| formula | symmetry | functional | highest polar longitudinal frequency [cm-1] |
|---|---|---|---|
| Ca5Al3N3F10 | C2/c | ML-r2SCAN meta-GGA | 859 |
| orthorhombic HfO8SiSr4 | Cmmm | ML-r2SCAN meta-GGA | 808 |
| trigonal F6SnSrZn | P3 | ML-r2SCAN meta-GGA | 471 |
| orthorhombic Ba2SnTe3 | Immm | ML-r2SCAN and r2SCAN+rVV10 | 147 |
| triclinic ClCoO4S | P-1 | ML-r2SCAN+U and HSE06 | 1279 |
| rhombohedral HoNaTe2 | R-3m | ML-r2SCAN+rVV10 and r2SCAN | 184 |
| tetragonal HgK2S4Sn | I-42m | ML-r2SCAN+rVV10 and r2SCAN | 361 |
| CsRbGeO2S | C2/m | ML-r2SCAN+U and HSE06 | 817 |
| rhombohedral GeMgO6Sc2 | R-3 | ML-r2SCAN meta-GGA | 751 |
| monoclinic As2CaS6Si | P2_1/c | ML-r2SCAN and r2SCAN+rVV10 | 563 |
| monoclinic CrF16Li4Mn3 | C2/c | ML-r2SCAN+U and HSE06 | 691 |
| TeOF2 | P21 | ML-r2SCAN meta-GGA | 812 |